Output of a DFT surrogate for known or invented materials.

| Compound | Symmetry | Case | Theory | Result |
|---|---|---|---|---|
| ZnTe | P3m1 | (0001) surface | ML-r²SCAN | adsorption energy of COOH by r2SCAN 0.43 eV |
| CoSc6YSi4 | No. 140 | - | ML-r²SCAN | bulk modulus 89 GPa |
| silver containing dissolved manganese at 500 kelvin | - | - | ML-r²SCAN | free energy of segregation to grain boundaries -0.01 eV |
| Sr3Al2Ni18Sb8 | C2/m | - | ML-r²SCAN | shear modulus 44.4 GPa |